# ML estimates for real and hypothetical materials

With ML-r²SCAN, we obtain for Eu3S2Co4 (space group No. 139) a lowest plasmon of 14.8 eV.

Calculations on Sc2HfAg3 (space group No. 123) with ML-r²SCAN yield a lowest plasmon of 11.7 eV.

With ML-r²SCAN, we obtain for Ac3MnSi5 (space group P-62m) a lowest plasmon of 13.7 eV.

With ML-r²SCAN, we obtain for Zr3SnNi8 (space group No. 160) a lowest plasmon of 15.2 eV.

Calculations on La3Tl (space group No. 225) with ML-r²SCAN yield a lowest plasmon of 10.3 eV.

Calculations on Y2IrHC (space group No. 123) with ML-r²SCAN yield a lowest plasmon of 13.4 eV.

Calculations on Ti3Si5 (space group Cmmm) with ML-r²SCAN yield a lowest plasmon of 19.4 eV.

Calculations on ZrTaGaC (space group P-6m2) with ML-r²SCAN yield a lowest plasmon of 18.7 eV.

Calculations on Ca2Pd4Sn3Sb (space group No. 115) with ML-r²SCAN yield a lowest plasmon of 12.2 eV.

With ML-r²SCAN, we obtain for ScFe4Ga4Al4 (space group No. 139) a lowest plasmon of 17.2 eV.

Calculations on Sr2PdIn8 (space group No. 123) with ML-r²SCAN yield a lowest plasmon of 11.3 eV.

Calculations on Mg2RuO4 (space group No. 139) with ML-r²SCAN yield a lowest plasmon of 1.9 eV.

With ML-r²SCAN, we obtain for SiNi2GeAs4 (space group No. 6) a lowest plasmon of 19.2 eV.

With ML-r²SCAN, we obtain for Y2Zn10Pd3Pt14 (space group Immm) a lowest plasmon of 15.5 eV.

Calculations on ZnGa10Cu (space group R-3m) with ML-r²SCAN yield a lowest plasmon of 13.7 eV.

Calculations on LaZn3Ag4Pt2 (space group No. 139) with ML-r²SCAN yield a lowest plasmon of 10.6 eV.